Values estimated by a neural network for real and hypothetical materials (not simulated directly):

ML-r2SCAN+rVV10 run on Ag2 Au2 Ca1 Ge1 Pb2 S8 (P-1), temperature: 300 K finished: lattice thermal conductivity at a crystallite size of 100 nm = 0.46 W/(m K)
ML-r2SCAN run on Al2 Br3 Cs7 O8 S1 (Ibam), temperature: 300 K finished: lattice thermal conductivity at a crystallite size of 100 nm = 0.44 W/(m K)
ML-r2SCAN+rVV10 run on Br3 Mg1 Rb1 (P63/mmc), temperature: 300 K finished: lattice thermal conductivity at a crystallite size of 100 nm = 0.79 W/(m K)
ML-r2SCAN run on cadmium germanium arsenide (I-42d), temperature: 300 K finished: lattice thermal conductivity at a crystallite size of 100 nm = 2.79 W/(m K)
ML-r2SCAN+U+rVV10 run on NiIn2Cl8 (C2/c), at 300 K finished: lattice thermal conductivity at a crystallite size of 100 nm = 0.73 W/(m K)
ML-r2SCAN run on AgGa5Te4S4 (P-31m), at 300 K finished: lattice thermal conductivity at a crystallite size of 100 nm = 1.32 W/(m K)
ML-r2SCAN+U run on CsNaMnO2 (Cccm), at 300 K finished: lattice thermal conductivity at a crystallite size of 100 nm = 1.42 W/(m K)
ML-r2SCAN+U run on Mn4 O14 V5 (P21/c), temperature: 300 K finished: lattice thermal conductivity at a crystallite size of 100 nm = 3.19 W/(m K)